Compound	Space group	System	Method	Remark	Result
(100) MoTa2N surface	No. 11	-	ML-RPBE	-	ΔE_O (RPBE) -1.96 eV
Be3Zn3Se4S2	No. 122	-	ML-HSE	-	estimated energy gap 3.71 eV
HfN/Cd2SeTe (110)	-	-	ML-r²SCAN	-	interface energy 0.94 J/m^2
Sb2Ir3AuSn4	No. 119	-	ML-r²SCAN	-	enthalpy of formation -0.19 eV per atom
CaPbTi2O6	Pm	-	ML-r²SCANh	-	static dielectric constant ε_0 73
Cr5ZnS8	No. 119	-	ML-r²SCAN	without LO-TO splitting	highest phonon wavenumber at q = 0 (without LO–TO splitting) 383 cm-1
ScPSe3S	No. 2	antimony atom occupying a selenium lattice site, in the growth environment that most promotes this defect	ML-r²SCAN+rVV10 with HSE06 band edges	further charges may be stable	formation energy (E_F = E_g/2) 1.82 eV
AlAs/Al0.25Ga0.75As0.5625Sb0.4375 on AlAs(001)	-	-	ML-HSE06+SOC	this method failed a lab check	valence band offset of AlAs with respect to Al0.25Ga0.75As0.5625Sb0.4375 -1.08 eV